# Output of a DFT surrogate for real and hypothetical materials (not first-principles results)

| crystal | symmetry | system | theory | remark | result |
|---|---|---|---|---|---|
| Zn6Ti2N | Fm-3m | - | ML-r2SCAN | - | resistivity ρ at 300 K 45 μΩ-cm |
| Ag2ZnSnS4 | I-42m | Ho on Sn's site | ML-r2SCAN with HSE06 band edges | further charges may be stable; 4f levels left out | donor level (1+/0) above Ev 0.1 eV |